Machine-learning estimates, not calculations

LaPb$_3$(110) on Mo(100) by surrogate r2SCAN+rVV10 => ideal work of separation (W$_{sep}$) 2.84 J m-2
Pm-3m YbHg(100) on R-3m Bi2Te2S(0001) by surrogate r2SCAN+rVV10 (remark: this method failed a lab check: work of separation) => ideal work of separation (W$_{sep}$) 1.89 J m-2
Fm-3m YSb(100) on P4/nmm Bi2OS2(001) by surrogate r2SCAN+rVV10 (remark: this method failed a lab check: work of separation) => ideal work of separation (W$_{sep}$) 0.65 J m-2
CuAl$_2$(110) on SrO$_2$(001) by surrogate r2SCAN+rVV10 (remark: this method failed a lab check: work of separation) => ideal work of separation (W$_{sep}$) 5.42 J m-2
TiC(001) covered by Os(0001) by surrogate r2SCAN+rVV10 (remark: this method has passed no lab check, and failed one on pairs that react) => separation work 3.7 J m-2
RuAl(110) on YOF(0001) by surrogate r2SCAN+rVV10 (remark: this method failed a lab check: work of separation) => ideal work of separation (W$_{sep}$) 0.5 J m-2
TaNi$_3$(010) on RuAl(111) by surrogate r2SCAN+rVV10 => ideal work of separation (W$_{sep}$) 5.81 J m-2
NbRu(110) on PbS(100) by surrogate r2SCAN+rVV10 (remark: this method failed a lab check: work of separation) => ideal work of separation (W$_{sep}$) 2.38 J m-2
P63/mmc ZrNi3(0001) on P-3m1 HfTe2(0001) by surrogate r2SCAN+rVV10 => ideal work of separation (W$_{sep}$) 1.34 J m-2
Cd(10$\bar{1}$1) on Na(110) by surrogate r2SCAN+rVV10 => ideal work of separation (W$_{sep}$) 0.88 J m-2
Ti$_2$O(01$\bar{1}$1) on CuBr(110) by surrogate r2SCAN+rVV10 (remark: this method failed a lab check: work of separation) => ideal work of separation (W$_{sep}$) 1.72 J m-2
P63/mmc Ti3Al(10-10) on P63/mmc Dy(10-10) by surrogate r2SCAN+rVV10 => ideal work of separation (W$_{sep}$) 2.85 J m-2
YCo$_5$(10$\bar{1}$0) on Pt$_2$Si$_3$(0001) by surrogate r2SCAN+rVV10 => ideal work of separation (W$_{sep}$) 4.13 J m-2
Ti$_2$AlC(0001) on TbMg(100) by surrogate r2SCAN+rVV10 => ideal work of separation (W$_{sep}$) 2.93 J m-2
MgTiO$_3$(01$\bar{1}$2) on FeP$_2$(010) by surrogate r2SCAN+rVV10 => ideal work of separation (W$_{sep}$) 1.3 J m-2
I4/mmm WSi2(101) on Fm-3m YSe(100) by surrogate r2SCAN+rVV10 => ideal work of separation (W$_{sep}$) 2.12 J m-2